Learned estimates of DFT results for real and hypothetical materials:

amorphous Ge-La-Ta (45 at.% La and 7 at.% Ta, balance Ge)
functional: ML-r2SCAN meta-GGA
remark: a learned potential made the glass
material density: 6.90 g/cc

TlSn3Te4 (No. 65), (201) face
functional: ML-r2SCAN+rVV10
surface energy per unit area: 0.32 J/m^2

KTlO2 (No. 194)
functional: ML-r2SCANh
ε(0): 12.9

NaReO4 (No. 88)
functional: ML-r2SCAN meta-GGA
formation energy: -1.96 eV atom⁻¹